ML estimates (not first-principles results):

1. Fm-3m KF(100) on Fd-3m ZnAl2S4(110): ML-r²SCAN+rVV10 (remark: this method failed a lab check) separation work 0.28 J/m^2
2. P63mc CdBr2(0001) [4H polytype] on P42/mnm MgSb2O6(101): ML-r²SCAN+rVV10 (remark: this method failed a lab check) separation work 0.26 J/m^2
3. R-3m Ge4As2Te7(0001) on P-43m Cu3NbSe4(110): ML-r²SCAN+rVV10 (remark: this method failed a lab check) separation work 0.47 J/m^2
4. P21/c La2Si2O7(011) on Pmmn TaNi3(010): ML-r²SCAN+rVV10 (remark: this method failed a lab check) separation work 1.84 J/m^2
5. AuBr(001) with a SnO2(110) overlayer: ML-r²SCAN+rVV10 (remark: this method failed a lab check) separation work 0.26 J/m^2
6. Xe(111) with an InTe(111) overlayer: ML-r²SCAN+rVV10 (remark: this method failed a lab check) separation work 0.17 J/m^2
7. LaB6(111) with a ThN(100) overlayer: ML-r²SCAN+rVV10 (remark: this method failed a lab check) separation work 1.75 J/m^2
8. InI(010) with a SnSe2(0001) overlayer: ML-r²SCAN+rVV10 (remark: this method failed a lab check) separation work 0.27 J/m^2
9. RuS2(100) with a cubic PbTiO3(100) overlayer: ML-r²SCAN+rVV10 (remark: this method failed a lab check) separation work 0.99 J/m^2
10. P213 CoSi(110) on Fm-3m ScAs(100): ML-r²SCAN+rVV10 (remark: this method failed a lab check) separation work 1.56 J/m^2
11. TiP2S6(100) with a Mg2Ge(110) overlayer: ML-r²SCAN+rVV10 (remark: this method failed a lab check) separation work 0.80 J/m^2
12. MgAl2O4(100) with a CuAl(001) overlayer: ML-r²SCAN+rVV10 (remark: this method failed a lab check) separation work 2.01 J/m^2
13. V3Sb(100) with a NdOBr(001) overlayer: ML-r²SCAN+rVV10 (remark: this method failed a lab check) separation work 0.73 J/m^2
14. Li3N(11-20) with an Ag(111) overlayer: ML-r²SCAN+rVV10 (remark: this method failed a lab check) separation work 1.15 J/m^2
15. hexagonal Si3N4(10-10) with a La2SiO5(10-1) overlayer: ML-r²SCAN+rVV10 (remark: this method failed a lab check) separation work 2.10 J/m^2
16. Dy(0001) with an AlAs(110) overlayer: ML-r²SCAN+rVV10 (remark: this method failed a lab check) separation work 2.28 J/m^2
17. Zr2Si(101) with a NdS(100) overlayer: ML-r²SCAN+rVV10 (remark: this method failed a lab check) separation work 1.62 J/m^2
18. AgLaOS(001) with an In2Si2O7(110) overlayer, lattice match 2: ML-r²SCAN+rVV10 (remark: this method failed a lab check) separation work 0.93 J/m^2
19. Si(100) with a KInTe2(110) overlayer, lattice match 2: ML-r²SCAN+rVV10 (remark: this method failed a lab check) separation work 0.63 J/m^2
20. C2/m In2Si2O7(110) on Fd-3m ZnCr2O4(110), fit 2: ML-r²SCAN+rVV10 (remark: this method failed a lab check) separation work 1.88 J/m^2
21. ScSi(111) with a MoB(001) overlayer: ML-r²SCAN+rVV10 (remark: this method failed a lab check) separation work 3.24 J/m^2
22. cubic TaN(100) with a RbI(100) overlayer: ML-r²SCAN+rVV10 (remark: this method failed a lab check) separation work 0.40 J/m^2
23. CaSO4(100) with a TiO2(110) (P42/mnm) overlayer: ML-r²SCAN+rVV10 (remark: this method failed a lab check) separation work 0.50 J/m^2
24. P21/m ZrTe3(10-1) on P42/mnm Ti2N(210): ML-r²SCAN+rVV10 (remark: this method failed a lab check) separation work 2.43 J/m^2